Machine-learning estimates for known or invented materials (not first-principles results):

With ML-r2SCAN+U, we obtain for RaMnO$_3$ (R-3m, #166) (remark: without LO-TO splitting) a highest Γ-point phonon frequency of 676 cm^-1.

With ML-r2SCAN+rVV10, we obtain for Au(001) on Al-ended Ti2AlC(0001) (211 MAX structure) (remark: this method failed a lab check) a W$_{sep}$ of 3.21 J/m².

With ML-r2SCAN with hybrid band edges, we obtain for MoTe$_2$ monolayer covered by Ge$_{0.8}$Si$_{0.2}$O$_{1.22}$N$_{0.52}$ (remark: a learned potential made the glass; this method failed a lab check) a conduction band discontinuity (barrier for electrons) of 0.31 eV.

With ML-r2SCAN+rVV10, we obtain for GdNpTe$_4$ (Imm2, #44) a Drude plasma energy ħΩ_p of 3.07 eV.